Regarding cubic HfTaNbC3 (Fm-3m, #225), its ML-estimated Debye temperature Θ_D is 613 K. Regarding HoAsS, its ML-estimated atomic volume is 21 Å³. Regarding SrMn10As6O27, its ML-estimated formation enthalpy is -1.97 eV/atom. Regarding Al0.3In0.7N, its ML-estimated optical dielectric constant is 5.3. Regarding KFe2PbF9, its ML-estimated atomic volume is 15.0 Å³. Regarding ZrTa2, its ML-estimated bulk modulus is 129 gigapascals. Regarding NaGaS2, its ML-estimated atomic volume is 22 Å³. Regarding La0.81Sr0.19B6, its ML-estimated work function is 2.62 electron-volts. Regarding K0.8Fe1.55Co0.05Se2, its ML-estimated bandgap is 0.19 electronvolts. Regarding BaGa4Te7, its ML-estimated bandgap is 3.4 electronvolts. Regarding monoclinic Zn7H10C2S16 (C2/c, #15), its ML-estimated thermal conductivity is 1.54 W/(m K). Regarding GaSb0.91Bi0.09, its ML-estimated bandgap is 0.52 electronvolts. Regarding Na3GdP3NO9, its ML-estimated bandgap is 7.2 electronvolts. Regarding Cs3InSb2, its ML-estimated bandgap is 0.78 electronvolts. Regarding MgAgP, its ML-estimated phonon thermal conductivity is 1.29 W m⁻¹ K⁻¹. Regarding Tl3CuPt2Se12, its ML-estimated bandgap is 1.2 electronvolts.